Learned estimates of DFT results (not first-principles results)

[ML-r²SCAN] BaLa3TiSi8Ge3Ir4 in P-42m: shear elastic modulus = 57 GPa
[ML-r2SCAN+U+rVV10] CuGa2O4 in Imma: bulk modulus B = 204 GPa
[ML-HSE] Ga2S3 in Imm2: predicted energy gap = 2.5 eV
[ML-r²SCAN] HfTaN3 in R3c, neutral N-site vacancy, at the N-rich extreme: formation energy E_f = 3.7 eV
[ML-r2SCAN with HSE06's shift] a-(ZnO)0.39(WO3)0.36(GeO2)0.25 (remark: a learned potential made the glass; this method failed a lab check): predicted Tauc gap = 4.3 eV
[ML-r²SCAN] Sn3PtO8 in Cmmm, (100) surface: valence band maximum below the vacuum level = 7.1 eV
[an ML model of a dielectric-dependent hybrid+SOC] interface of Ba0.5Sr0.5HfO3 with potassium tantalate, pseudomorphic on KTa0.25Sb0.75O3(001) (remark: this method failed a lab check): conduction band offset (KTaO3 relative to Ba0.5Sr0.5HfO3) = -2.0 eV
[ML-HSE] YAlSe3 in Pna21: high-frequency dielectric constant ε_∞ = 6.2
[ML-r²SCAN] CaBiTeO6 in P-31c: predicted energy gap = 0.0 eV
[ML-HSE] NdHSe(10-11) slab in P-6m2, from the bulk band edges (remark: 4f levels left out): valence band maximum below the vacuum level = 4.9 eV
[ML-r2SCAN+rVV10] ZrS5 bilayer (remark: this method failed a lab check): reversible work of separation per unit interface area = 0.27 J/m^2
[ML-r²SCAN] PdAgIr in Imm2: bulk modulus B = 201 GPa
[ML-r²SCAN] Cd2TeS(01-15) slab in R3m: surface energy per unit area = 0.4 J/m^2
[ML-r²SCAN] CaAg2Au4Ge in R-3m: intraband plasma frequency = 5.3 eV
[ML-r²SCAN] KTlGeF6 in P312, calculated at 300 K: phonon thermal conductivity of the isotopically pure crystal = 0.7 W/(m·K)
[ML-r²SCAN] Sc15Ni10Ru3W2 in P4/mmm: shear elastic modulus = 53 GPa
[ML-r2SCAN+rVV10] TiCl2 bilayer (remark: this method failed a lab check): reversible work of separation per unit interface area = 0.20 J/m^2
[ML-r²SCAN] Y2Ni in Pnma, neutral Ni vacancy, Ni-rich: formation energy E_f = 1.2 eV
[ML-r²SCAN] PbGe(PO4)2(110) slab in C2/c, from the bulk band edges: valence band maximum below the vacuum level = 8.3 eV
[ML-r2SCAN+rVV10] cubic boron phosphide (111)B/cubic strontium fluoride (111) stack (remark: this method failed a lab check): work of separation (WoS) = 0.4 J/m^2
[ML-r2SCAN+U] TiGeO2 in Pmm2: predicted energy gap = 0.0 eV
[an ML model of a dielectric-dependent hybrid+SOC] interface of β-AlIn0.25Ga0.75O3 with β-Al0.75In0.5Ga0.75O3, pseudomorphic on β-Al1.5In0.5O3(−201) (remark: this method failed a lab check): valence band offset (β-AlIn0.25Ga0.75O3 relative to β-Al0.75In0.5Ga0.75O3) = -0.4 eV
[ML-r²SCAN] Nb33N40 in P-1: bulk modulus B = 294 GPa
[ML-r2SCAN+rVV10] amorphous Si74B15Y11 oxynitride with 22% N (remark: a learned potential made the glass): energy of formation from the elements = -2.5 eV per atom